Estimates, from a fitted model

For each compound: ML-estimated formation enthalpy [eV/atom]; ML-estimated Debye temperature θ_D [K]; ML-estimated volume per atom [Å³]; ML-estimated bulk modulus [GPa]
intermetallic Al₂Gd₃ -0.43, 239, 26.0, 55
gallium gold sulfide GaAu₃S₃ -0.30, 143, 21.2, 42
Sr₃BN₃ -1.04, 295, 17.74, 69
cesium yttrium fluoride CsYF₄ -3.98, 259, 18.49, 42
AsH₄FeMo₂O₈ -1.47, 416, 10.35, 80
Rb3MgGaSe6O16 -1.51, 278, 16.02, 33
lithium zinc fluoride LiZnF₃ [Pnma] -2.86, 468, 10.20, 78
intermetallic LaRh -0.71, 181, 23.2, 79
Bi₄KSe₆ClO₂₁ -1.10, 244, 15.67, 38
neodymium orthoantimonate [I4₁/a] -2.67, 408, 13.70, 140
NdCoO₂.₂₃₈₈S₀.₇₄₆₂ -2.40, 361, 13.86, 120
Al2GeO5 -2.93, 723, 10.66, 160
niobium titanium boride Nb₀.₉₂₃₄Ti₀.₀₂₈₆B₂ -0.76, 865, 8.96, 300
cadmium silicide Cd₂Si 0.02, 273, 21.9, 63
RbMnS₂O₈ -1.85, 321, 14.09, 31
intermetallic Pr₂Bi₅ -0.69, 144, 30.7, 54
osmium pentachloride -0.60, 145, 25.8, 11
GaH₁₂O₆F₃ -1.40, 384, 8.44, 25
CoNa₂O₂ -1.50, 389, 13.13, 59
potassium carbide KC₃ [I4/mcm] 0.12, 289, 18.74, 25
Rb2TeP2O8 -2.21, 272, 16.38, 30
intermetallic Ti₅Lu -0.03, 329, 19.25, 90
MoISe -0.58, 222, 24.7, 48
EuHO -2.14, 309, 14.32, 56